ML-r²SCAN+rVV10 gives the platinum monogermanide (011)/CuAl(001) interface (remark: this method failed a lab check) a work of separation W_sep of 2.47 J m⁻².
ML-r²SCAN+rVV10 predicts that the tantalum disulfide (0001)/CaMg2Sb2(0001) interface, coincidence cell 3 (remark: this method failed a lab check) has a work of separation W_sep of 0.81 J m⁻².
ML-r²SCAN+rVV10 predicts that the mercuric fluoride (110)/calcium tungstate (001) interface (remark: this method failed a lab check) has a work of separation W_sep of 0.93 J m⁻².
ML-r²SCAN+rVV10 gives the dicobalt boride (101)/calcium pyrovanadate (100) interface (remark: this method failed a lab check) a work of separation W_sep of 1.26 J m⁻².
ML-r²SCAN+rVV10 gives Fm-3m CaS(100) on I4/mmm SrO2(001) (remark: this method failed a lab check) a work of separation W_sep of 0.46 J m⁻².
ML-r²SCAN+rVV10 gives the Ti2AlN(0001)/magnesium fluoride (101) interface (remark: this method failed a lab check) a work of separation W_sep of 1.29 J m⁻².
ML-r²SCAN+rVV10 gives the zinc tin arsenide (110)/niobium carbide (100) interface (remark: this method failed a lab check) a work of separation W_sep of 1.00 J m⁻².
ML-r²SCAN+rVV10 gives the hafnium dihydride (101)/silica(001) [P41212] interface (remark: this method failed a lab check) a work of separation W_sep of 2.14 J m⁻².
ML-r²SCAN+rVV10 predicts that I41/a CaWO4(001) on Fm-3m TiC(100) (remark: this method failed a lab check) has a work of separation W_sep of 0.98 J m⁻².
ML-r²SCAN+rVV10 predicts that the titanium hydride (101)/FeCo(110) interface (remark: this method failed a lab check) has a work of separation W_sep of 3.23 J m⁻².
ML-r²SCAN+rVV10 gives the cubic germanium telluride (111)/Ti2Se(100) interface (remark: this method failed a lab check) a work of separation W_sep of 2.00 J m⁻².
ML-r²SCAN+rVV10 gives the V2B3(010)/LaZn(110) interface (remark: this method failed a lab check) a work of separation W_sep of 3.15 J m⁻².
ML-r²SCAN+rVV10 gives the indium(101)/cadmium telluride (110) interface (remark: this method failed a lab check) a work of separation W_sep of 0.47 J m⁻².
ML-r²SCAN+rVV10 predicts that the neodymium monotelluride (100)/Ag2ZnSiS4(010) interface (remark: this method failed a lab check) has a work of separation W_sep of 0.72 J m⁻².
ML-r²SCAN+rVV10 predicts that the lithium zinc phosphide (110)/yttrium oxyfluoride (0001) interface (remark: this method failed a lab check) has a work of separation W_sep of 0.55 J m⁻².
ML-r²SCAN+rVV10 predicts that the tantalum digermanide (0001)/germanium monosulfide (001) interface (remark: this method failed a lab check) has a work of separation W_sep of 1.21 J m⁻².
ML-r²SCAN+rVV10 predicts that the A15 tungsten(110)/TiPtGe(110) interface (remark: this method failed a lab check) has a work of separation W_sep of 4.47 J m⁻².
ML-r²SCAN+rVV10 predicts that the gadolinium antimonide (100)/monoclinic HZO(001) [ferroelectric hafnia (100)] interface, coincidence cell 2 (remark: this method failed a lab check) has a work of separation W_sep of 1.10 J m⁻².
ML-r²SCAN+rVV10 predicts that the hexagonal molybdenum ditelluride (0001)/molybdenum mononitride (11-20) interface (remark: this method failed a lab check) has a work of separation W_sep of 1.15 J m⁻².
ML-r²SCAN+rVV10 predicts that the SRO(100)/Sr3SiO(100) interface (remark: this method failed a lab check) has a work of separation W_sep of 2.25 J m⁻².
ML-r²SCAN+rVV10 predicts that the PrMg(110)/SrIn2P2(0001) interface (remark: this method failed a lab check) has a work of separation W_sep of 2.15 J m⁻².
ML-r²SCAN+rVV10 predicts that the indium(101)/titanium nitride (100) interface (remark: this method failed a lab check) has a work of separation W_sep of 0.95 J m⁻².
ML-r²SCAN+rVV10 predicts that the Sc3InN(111)/dinickel silicide (001) interface (remark: this method failed a lab check) has a work of separation W_sep of 3.91 J m⁻².
ML-r²SCAN+rVV10 gives the YCuO2(10-10)/triclinic HZO(001) [baddeleyite (001)] interface (remark: this method failed a lab check) a work of separation W_sep of 1.63 J m⁻².
ML-r²SCAN+rVV10 predicts that P63/mmc InSe(0001) on F-43m InAs(110) (remark: this method failed a lab check) has a work of separation W_sep of 0.21 J m⁻².
ML-r²SCAN+rVV10 predicts that the sodium iodide (100)/zinc orthostannate (001) [spinel (100)] interface (remark: this method failed a lab check) has a work of separation W_sep of 0.73 J m⁻².
ML-r²SCAN+rVV10 predicts that the sodium chloride (100)/zirconium disilicide (021) interface (remark: this method failed a lab check) has a work of separation W_sep of 0.27 J m⁻².
ML-r²SCAN+rVV10 gives F-43m HoNiSb(100) on Fm-3m Au(111) (remark: this method failed a lab check) a work of separation W_sep of 2.31 J m⁻².
ML-r²SCAN+rVV10 predicts that R-3m B6O(01-12) on P63/mmc BN(0001) (remark: this method failed a lab check) has a work of separation W_sep of 0.44 J m⁻².
ML-r²SCAN+rVV10 predicts that Fm-3m Ni(111) on R-3m Ca2Pt3O8(0001) (remark: this method failed a lab check) has a work of separation W_sep of 1.35 J m⁻².
ML-r²SCAN+rVV10 gives the silver bromide (110)/magnesium chloride (0001) interface (remark: this method failed a lab check) a work of separation W_sep of 0.21 J m⁻².
ML-r²SCAN+rVV10 predicts that the hexagonal gallium nitride (11-20)/Ba3Nb2O8(01-12) interface (remark: this method failed a lab check) has a work of separation W_sep of 1.12 J m⁻².